Estimates, from a fitted model

# ML-estimated Debye temperature [kelvins]; ML-estimated volume per atom [Å³]
Ir₂Hg₂O₇ = 290 12.42
Ta2TiMo = 293 17.24
Pd₅Al₂I = 221 16.92
NbLa₃Ca₃O₁₀ = 427 14.75
In₂Al = 168 23.0
LuGd2H3Te2O10 = 313 12.80
LaRu4S12 = 401 17.26
SbPt₂ = 201 17.68
Ni₇GdGe₂ = 332 13.17
Pt₂Fe₂Eu = 215 17.78
CaPt [Cmcm] = 223 22.0
KSiSN = 337 19.26
HfNb0.99Ni0.01TiVZr = 205 19.03
ScZnTb₄ = 192 27.7
Zr₀.₀₃Ho₀.₉₇Pd₀.₉₂As = 253 19.17
Mg₃Bi₁.₉₉S₀.₀₁ = 172 27.8
AuGe₃Sr₂Zn₄ = 277 20.4
Ru₆Sn₆V₁₀Rb₃ = 255 19.71
La₃Ni₁.₈₉Sn₂.₈Pb₄.₂ = 194 25.6
SrPd2Sb9 = 207 26.6
PdMnP₆ = 454 16.18
Nb₆Fe₆C = 429 13.64
Al₉SrSe₂ = 356 20.9
NiNa2S2 [C2/m] = 309 19.02